ML-r2SCAN+rVV10 with HSE06 band edges gives Al3Sc (111)/Sr-ended SrSnO3 (010) (orthorhombic perovskite type) an n-type barrier height of -0.13 eV.